# ML estimates for possibly hypothetical materials

We ran ML-DFT (r2SCAN) on trigonal Hf₉Zn₆CuNi₉ (P3̄m1) and found that its unscreened plasma frequency is 2.73 eV. We ran ML-DFT (r2SCAN) on orthorhombic TbAuAl (Pnma) and found that its unscreened plasma frequency is 3.49 eV. When orthorhombic Mg₃Co₄Os₄ (Immm) is calculated with ML-DFT (r2SCAN), the unscreened plasma frequency is 3.23 eV. We ran ML-DFT (r2SCAN) on orthorhombic Au₂La₂Al (Cmcm) and found that its unscreened plasma frequency is 2.99 eV. We ran ML-DFT (r2SCAN) on tetragonal CaLa₂Mg (P4/mmm) and found that its unscreened plasma frequency is 2.56 eV. When orthorhombic MnEu₂TeO₈ (Cmmm) is calculated with ML-r2SCAN+U, the unscreened plasma frequency is 0.73 eV. When tetragonal Pd₅IrSi (P4/mmm) is calculated with ML-DFT (r2SCAN), the unscreened plasma frequency is 4.68 eV. We ran ML-r2SCAN+rVV10 on rhombohedral MgAlO₂ (R3m) and found that its unscreened plasma frequency is 4.12 eV.